Crystal & Space group & System & Theory & Result \\
\hline
Sr$_2$ZrSe$_4$ & P3m1 & - & ML-hybrid DFT (HSE06) & ε(0) 30.0 \\
CsNa$_2$TlBr$_6$ & P$\bar{1}$ & - & ML-r2SCAN+rVV10 & hole eff. mass 5.2 m_e \\
YSbO3 & C2/c & - & ML-DFT (r2SCAN) & m$_e$* 0.95 m_e \\
Ba4Sb4Te11 & Pnnm & (010) surface & ML-r2SCAN+rVV10 & IP 4.70 eV \\